Estimates, from a fitted model

Columns: ML-estimated c lattice parameter [Å]; ML-estimated bulk modulus [GPa]; ML-estimated coefficient of linear thermal expansion [ppm/K]
Ba3SrIrO6 (barium strontium iridium oxide) (R-3c): 13.6 100 13
Ca2NiClO2 (P3121): 13.4 70 16
ZnSb2N4 (I41/amd): 11.4 90 10
Ba3NbCoO7 (I4/mmm): 15.9 110 11
Y-Ga-Al compound YGa1.98Al0.02 (P6/mmm): 4.06 75 14
Sr3ZnWO6 (R-3c): 11.5 120 12
LiCaAlF5.95H0.05 (P-31c): 10.0 69 17
Ge2H6Se (P43212): 7.3 8 26
TiNiN2 (P63/mmc): 8.7 200 10
BaBF6 (P42/m): 5.4 47 21
Mn2AlN (manganese aluminum nitride) (P63/mmc): 9.5 140 13
Zn2Cs2O3 (I41/amd): 11.0 48 18
BaPr3Sb5 (barium praseodymium antimonide) (P63/mcm): 7.7 56 14
Ba2OsO4 (barium osmium oxide) (P-62m): 11.1 130 11
LaPt1.9Ge2.1 (P4/nmm): 10.3 130 13
Sr3Ho2O5H2 (I4/mmm): 17.2 90 12
CoBi2O4 (P42/mbc): 6.2 57 11
TbFe3CoB (terbium iron cobalt boride) (P6/mmm): 5.8 160 10
VCoC3O3 (I41/amd): 9.5 57 10
SrHfSi3O9 (P-6c2): 9.5 120 2.9
KMgN (potassium magnesium nitride) (P4/nmm): 7.8 54 19
KVO2 (potassium vanadium oxide) (P63/mmc): 12.0 120 14
Cs2HgPtCl6 (cesium mercury platinum chloride) (I4/mmm): 10.9 19 34
Sr0.83Ba1.17CoO2Cu2S2 (I4/mmm): 19.7 72 15